Compound, Space group, System, Theory, Remark, Result
nickel germanide (001) deposited on CuScS2(11-20), -, -, ML-r2SCAN+rVV10 with HSE06 band edges, this method failed a lab check, φ_Bn 0.78 eV
Tl3In2Zr4N4, P-6m2, -, ML-r2SCAN meta-GGA, -, shear modulus of elasticity 43.4 GPa
InAlN (In content 31.25%)/In0.0625Al0.5Ga0.4375N heterojunction (substrate: GaN(0001)), -, -, ML-HSE06 with spin–orbit coupling, this method failed a lab check, valence band step from the second layer to the first layer 0.25 eV
Sr3Zn4Sn4, Immm, -, ML-r2SCAN+rVV10, -, shear modulus of elasticity 32.7 GPa
lanthanum scandate/Sr0.5Ca0.5ZrO3 heterojunction (substrate: BiScO3(001)), -, -, an ML model of a dielectric-dependent hybrid with spin–orbit coupling, this method failed a lab check, valence band step from the second layer to the first layer 0.58 eV
Ti4Co7Ge6, Im-3m, (100) surface, ML-r2SCAN meta-GGA, -, r²SCAN adsorption energy of H -1.07 eV
SrLaGa3Ag4 intermetallic, No. 164, -, "ML-r2SCAN, from the Fermi surface", -, average Drude plasma frequency 4.50 eV
amorphous Fe43Co37P20, -, -, ML-r2SCAN meta-GGA, a learned potential made the glass, formation energy relative to the pure elements -0.12 eV atom⁻¹